Neural-network predictions for materials that may not exist (not first-principles results):

Calculations on amorphous Hf0.7Sr0.3O1.7/single-layer molybdenum diselenide with ML-r2SCAN with hybrid band edges (remark: a learned potential made the glass; this method failed a lab check) yield an electron injection barrier of 2.9 eV.

With ML-HSE06 hybrid DFT, we obtain for Sr3YO3(O2)3 [P-1] a predicted energy band gap of 3.0 eV.

With an ML model of the study of adsorption in HSE06+D4 (starting from r2SCAN's structures), we obtain for the (10-14) facet of Hf2MnAs [R-3m] a H* adsorption energy ΔE_ads (hybrid DFT, HSE06+D4) of -1.1 eV.

With ML-r2SCAN+U, we obtain for MnAgO4 [C2/c] a formation energy from the elements of -0.9 eV atom⁻¹.

With ML-r2SCAN with HSE06 band edges, we obtain for interstitial Rh in CsRh(SeO4)2 [P-3] (in the growth that favours it most) (remark: further charges may be stable) a defect formation energy at mid-gap of 3.8 eV.

With an ML model of a dielectric-dependent hybrid + spin-orbit coupling, we obtain for the interface of KxAg1−xNbO3 (x = 0.5) with potassium niobate on a (001) KTaO3 substrate (remark: this method failed a lab check) a valence band lineup (K0.5Ag0.5NbO3 measured from KNbO3) of 0.3 eV.

With ML-r2SCAN, quasi-harmonic to first order, we obtain for Ho6MnNi13Bi2Sb3 [P4/mmm] a mean linear thermal expansion coefficient at 300 K from r2SCAN of 15 ppm/K.

With ML-r2SCAN meta-GGA, we obtain for MgScTi3Zr3N8 [R-3m] a bulk elastic modulus of 246 GPa.

With ML-r2SCAN meta-GGA, we obtain for Na5Cu9O16 [P2/m] a rigidity modulus of 28 GPa.

Calculations on the (10-11) facet of Ti4Fe4Ni [P-3m1] with ML-r2SCAN meta-GGA yield a workfunction of 3.6 eV.

Calculations on KFeO(CO3) [P21/c] with ML-r2SCAN+U and HSE06 yield a static dielectric constant κ of 8.

With ML-r2SCAN meta-GGA, we obtain for cesium tribromide [R-3] a formation energy from the elements of -1.1 eV atom⁻¹.

Calculations on Na5Sm4Si4O16F [I-4] with ML-r2SCAN meta-GGA yield a rigidity modulus of 49 GPa.

With ML-r2SCAN meta-GGA, we obtain for Ti2O3F2 [I41/amd] a bulk elastic modulus of 158 GPa.

With ML-HSE06 + spin-orbit coupling, we obtain for the interface of Hg0.3125Mg0.6875S0.5625Te0.4375 with zinc telluride on a (001) GaSb substrate (remark: this method failed a lab check) a conduction band lineup (ZnTe measured from Hg0.3125Mg0.6875S0.5625Te0.4375) of 1.0 eV.

With ML-r2SCAN+rVV10, we obtain for amorphous Te35Zr25Bi26Pb14 oxide (remark: a learned potential made the glass) a Young's modulus E of 48 GPa.